# Values estimated by a neural network for materials that may not exist

Pb3Be on top of a-HfO2 by ML-DFT-r2SCAN (remark: a learned potential made the glass; this method failed a lab check) => gate electrode EWF 3.81 eV
Ti13La10N27 [C2/m] by ML-DFT-PBEsol => predicted electronic band gap 0.00 eV
NaSbO3/Ba0.5Sr0.5TiO3, strained to PbHf0.5Ge0.5O3 (001) by an ML model of a dielectric-dependent hybrid+SOC (remark: this method failed a lab check) => VBO (NaSbO3 − Ba0.5Sr0.5TiO3) -0.89 eV
Zn0.6875Cd0.3125Se/Zn0.75Cd0.1875Mg0.0625S0.375Se0.625, strained to Ge (110) by ML-HSE06+SOC (remark: this method failed a lab check) => CBO (Zn0.75Cd0.1875Mg0.0625S0.375Se0.625 − Zn0.6875Cd0.3125Se) 0.12 eV
TiGe2O6 [C2] by ML-DFT-r2SCAN => electronic contribution to the dielectric constant from r2SCAN 2.94
Ag2ZnGeTeSe3 [Cm] by ML-DFT-r2SCAN => shear modulus 16.5 GPa
amorphous boron silicon germanium oxide (Si/(B+Si+Ge) = 0.28, Ge/(B+Si+Ge) = 0.2) by ML-DFT-r2SCAN (remark: a learned potential made the glass) => static dielectric constant 3.95
a-Se-As (13 at.% As, balance Se) by ML-r2SCAN+D3 (remark: a learned potential made the glass) => predicted bandgap without tail states 1.61 eV
CrAsSe3 [Pnma] by ML-r2SCAN+rVV10 (remark: without LO-TO splitting) => highest-frequency Γ mode without LO–TO splitting 289 cm⁻¹
(001) CaTe3 surface [P-42_1m], from the bulk band edges by ML-DFT-HSE06 => IP 5.91 eV
Sr(111) on top of CaWO4(001) by ML-r2SCAN+rVV10 with HSE06 band edges => n-SBH 0.59 eV
I-42m Cu2ZnGeS4(001) on Pm-3m LaMg(100) by ML-r2SCAN+rVV10 (remark: this method failed a lab check) => ideal work of separation 3.23 J m⁻²
amorphous hafnium titanium lanthanum oxide (Ti/(Hf+Ti+La) = 0.19, La/(Hf+Ti+La) = 0.09) by ML-r2SCAN+rVV10 (remark: a learned potential made the glass) => Young's modulus 136 GPa
Ga2PtY5 [Pbam] by ML-DFT-r2SCAN => predicted electronic band gap 0.00 eV
Al32O47 [C2] by an ML model of an optimally tuned hybrid with spin-orbit coupling => predicted electronic band gap 7.27 eV
ZrSnRa2O6 [Fm-3m] by ML-r2SCAN, quasi-harmonic to first order => average linear CTE at 300 K (r2SCAN) 7.4 ppm/°C
(001) Zr2La2N3 surface [C2/m] by ML-DFT-r2SCAN => vacuum work function 2.92 eV
GaTi4C2 [R-3m] by ML-DFT-r2SCAN => bulk modulus B_0 152 GPa
ScIr/SiGe(001) Schottky contact by ML-DFT-r2SCAN => interface energy E_int 0.61 J m⁻²
NaK2Sb [Cmcm] by ML-r2SCAN+rVV10 => bulk modulus B_0 15.1 GPa
alpha-Al, dilute Ag dopant by ML-DFT-r2SCAN => enthalpy of dissolution of the solute from its elemental form 0.21 eV
Ir2CaSrCs2Cl12 [P312] by ML-DFT-HSE06 => predicted electronic band gap 3.88 eV
CuPd(110) on ThO2(111) (fluorite structure) by ML-r2SCAN+rVV10 with HSE06 band edges => n-SBH 2.87 eV
Sc2TeAs [Fm-3m] by ML-DFT (LDA) => shear modulus 52 GPa